| Compound | Symmetry | Functional | Remark | Result |
|---|---|---|---|---|
| interface of CaTiO₃ with PbTi₀.₂₅Ge₀.₇₅O₃ (substrate: Ba₀.₅Ca₀.₅GeO₃(001)) | - | an ML model of a dielectric-dependent hybrid with spin–orbit coupling | this method failed a lab check | Ec(PbTi₀.₂₅Ge₀.₇₅O₃) - Ec(CaTiO₃) -0.13 eV |
| SrTa₂Si₈Ag₃ | R3̄m | ML-DFT (r2SCAN) | - | estimated E_gap 0.00 eV |
| SrPdF₆ | P3̄1c | ML-DFT (r2SCAN) | - | heat of formation -2.55 eV per atom |
| Pm-3m SrTl(110) on Pm-3m YB6(110) | - | ML-r²SCAN+rVV10 | this method failed a lab check | work of separation W_sep 2.12 J/m2 |